Estimates for ideal, clean interfaces

estimated r2SCAN+rVV10 gives a LaPb3(110)/ZrRh3(110) stack a work of interfacial separation of 3.11 J m-2.

estimated r2SCAN+rVV10 gives a zirconium monogermanide (110)/lanthanum tantalate (100) stack (remark: this method failed a lab check: work of separation) a work of interfacial separation of 1.48 J m-2.

estimated r2SCAN+rVV10 gives a NbRu(101)/Cu2CdSnTe4(101) stack (remark: this method failed a lab check: work of separation) a work of interfacial separation of 2.54 J m-2.

estimated r2SCAN+rVV10 gives a PdCoO2(01-12)/rhombohedral germanium telluride (11-20) stack (remark: this method failed a lab check: work of separation) a work of interfacial separation of 1.14 J m-2.

estimated r2SCAN+rVV10 gives a dicobalt boride (110)/niobium diarsenide (10-1) stack a work of interfacial separation of 3.44 J m-2.

estimated r2SCAN+rVV10 gives a LuPd(100)/V3Ge(100) stack a work of interfacial separation of 3.44 J m-2.

estimated r2SCAN+rVV10 gives the cubic perovskite-type strontium molybdate(IV) (110)/titanium(0001) interface (remark: this method has passed no lab check, and failed one on pairs that react) a work of separation (WoS) of 3.67 J m-2.

estimated r2SCAN+rVV10 gives I4/mcm Ta2Si(211) on Fm-3m Ca(111) a work of interfacial separation of 2.23 J m-2.

estimated r2SCAN+rVV10 predicts that a silicon carbide (100) (F-43m)/cadmium tin arsenide (100) stack has a work of interfacial separation of 3.33 J m-2.

estimated r2SCAN+rVV10 gives a CaTi2O4(001)/calcium orthostannate (010) stack (remark: this method failed a lab check: work of separation) a work of interfacial separation of 2.71 J m-2.

estimated r2SCAN+rVV10 gives a potassium(100)/Ru4Si3(001) stack a work of interfacial separation of 1.23 J m-2.

estimated r2SCAN+rVV10 gives a SrHg(110)/NbIr3(111) stack a work of interfacial separation of 2.66 J m-2.

estimated r2SCAN+rVV10 predicts that the carbon(001) (diamond type)/copper(001) interface (remark: this method failed its lab check) has a work of separation (WoS) of 2.62 J m-2.

estimated r2SCAN+rVV10 predicts that a LaGa2(0001)/tantalum disilicide (0001) stack has a work of interfacial separation of 2.86 J m-2.

estimated r2SCAN+rVV10 gives Pm-3m VRh3(100) on Fm-3m YSe(100) a work of interfacial separation of 2.41 J m-2.

estimated r2SCAN+rVV10 predicts that a tungsten disilicide (101)/barium hexafluoronickelate(IV) (11-20) stack (remark: this method failed a lab check: work of separation) has a work of interfacial separation of 2.6 J m-2.